ML-DFT (r2SCAN) gives orthorhombic Mg6Pb2Ge (space group Immm, orthorhombic) a predicted rate of change of the minimum vertical gap with the natural logarithm of volume of -0.7 eV. ML-DFT (r2SCAN) gives cubic Ac2Sn2O7 (space group Fd-3m, cubic) a predicted rate of change of the minimum vertical gap with the natural logarithm of volume of -9.0 eV. ML-r2SCAN+rVV10 gives hexagonal SrIn2Se2 (space group P6_3/mmc, hexagonal) a predicted rate of change of the minimum vertical gap with the natural logarithm of volume of -0.4 eV. ML-DFT (r2SCAN) predicts that orthorhombic SrGeOS2 (space group P2_12_12_1, orthorhombic) has a predicted rate of change of the minimum vertical gap with the natural logarithm of volume of -1.2 eV. ML-DFT (r2SCAN) predicts that monoclinic Ca2PbAgO6 (space group C2/m, monoclinic) has a predicted rate of change of the minimum vertical gap with the natural logarithm of volume of -0.6 eV. ML-DFT (r2SCAN) gives rhombohedral NaRh(CO3)2 (space group R-3, rhombohedral) a predicted rate of change of the minimum vertical gap with the natural logarithm of volume of -1.5 eV. ML-r2SCAN+rVV10 gives triclinic Cs2Zn3Ge2S8 (space group P-1, triclinic) a predicted rate of change of the minimum vertical gap with the natural logarithm of volume of -1.0 eV. ML-r2SCAN+rVV10 predicts that hexagonal Zr3Se2S4 (space group P-6m2, hexagonal) has a predicted rate of change of the minimum vertical gap with the natural logarithm of volume of 1.5 eV.